These calculated values have been blurred a little, so none is exact

At the approximate HSE06 level, the F_O-Sc_Hf complex in Hf0.5Zr0.5O2 in hafnia's polar orthorhombic form, with Hf and Zr in alternate (001) planes shows a binding energy with pair and constituents neutral of 5.07 eV. According to approximate HSE06, a Si atom occupying a Ga site paired with a Sn atom occupying a Ga site in zinc-blende GaAs has a binding energy of the pair in charge state +2 of -0.19 eV. According to approximate HSE06, Zn occupying one Ga site and an extra F atom between lattice sites side by side in wurtzite GaN in P63mc (remark: Zn_Ga–F_i can rearrange into a lower defect; F_i can rearrange into a lower defect) has a pair binding energy (Zn_Ga(-1) + F_i(0) → Zn_Ga–F_i(-1)) of 0.5 eV. At the approximate HSE06 level, substitutional As on the Si sublattice next to interstitial O in α-quartz SiO2 in P3221 shows a pair binding energy for a Fermi level at mid-gap of 2.83 eV. According to approximate HSE06, N on the O sublattice as a nearest neighbour of the La_Zr substitutional defect in monoclinic ZrO2 in P21/c has a E_B (neutral) of 2.38 eV. At the approximate HSE06 level, the first-neighbour pair formed by a vacant Ga site and a vacancy on the As sublattice in In0.5Ga0.5As, with In and Ga in alternate (001) planes (the real alloy is mostly random) (remark: v_Ga can rearrange into a lower defect) shows a complex binding energy for total charge -2 of 2.33 eV. At the approximate HSE06 level, the F_O-Ti_Al pair in α-Al2O3 shows a binding energy evaluated at the valence band's top of -0.35 eV. According to approximate HSE06, O on C's site next to interstitial F in 4H-SiC has a binding energy (attraction positive) for O_C(+2) + F_i(-1) → O_C–F_i(+1) of 3.33 eV. According to approximate HSE06, a complex of F at a site normally held by O and a vacancy left by a missing O atom at nearest-neighbour separation in bixbyite Y2O3 has a binding energy (positive if they attract) (F_O(-1) + v_O(-1) → F_O–v_O(-2)) of 0.02 eV. At the approximate HSE06 level, a H atom at an interstitial site beside a Sr atom occupying a Hf site in ferroelectric orthorhombic HfO2 (remark: the host may rearrange around Sr_Hf–H_i(+1)) shows an energy released by the reaction Sr_Hf(0) + H_i(+1) → Sr_Hf–H_i(+1) of 0.2 eV. At the approximate HSE06 level, Nb on Sn's site next to Sb on Sn's site in rutile SnO2 shows a binding energy (positive if they attract) (Nb_Sn(+1) + Sb_Sn(+1) → Nb_Sn–Sb_Sn(+2)) of -0.53 eV. According to approximate HSE06, the 1NN complex of a single H interstitial with an extra H atom between lattice sites in Cu2O in Pn-3m has a binding energy for all-neutral constituents of 1.14 eV.